Learned estimates of DFT results for materials that may not exist.

We ran ML-r2SCAN+rVV10 on a trigonal La2O3 (01-11)/cubic ZnFe2O4 (110) junction (remark: this method failed a lab check) and found that its separation work is 1.58 J/m2.

When amorphous Cu72Ta19Ni9 is calculated with ML-DFT (r2SCAN) (remark: a learned potential made the glass), the energy of formation ΔEf is 0.10 eV per atom.

When a (112) slab of Ta2Ga [I4/mcm] is calculated with ML-DFT (r2SCAN), the work function Φ is 4.02 eV.

When AlSnO2(BO3) [Cmc21] is calculated with ML-PBEsol+U, the optical dielectric constant is 3.25.

When a (010) slab of GeSnS3 [P21/c] is calculated with ML-DFT (r2SCAN), the ionization energy is 5.73 eV.

We ran ML-DFT (r2SCAN) on a V_{P}^{×} center in ZrNb2P2 [Immm] (P-rich chemical potentials) and found that its ΔEf is 3.81 eV.

When the junction between In0.1875Al0.125Ga0.6875As and GaAs (substrate: InP(110)) is calculated with ML-HSE06 + spin-orbit coupling (remark: this method failed a lab check), the band offset CBM(GaAs) − CBM(In0.1875Al0.125Ga0.6875As) is -0.07 eV.

When CsNdSe2 [R-3m] (T = 300 K) is calculated with ML-r2SCAN+rVV10, the isotopically pure lattice thermal conductivity is 2.78 W/(m K).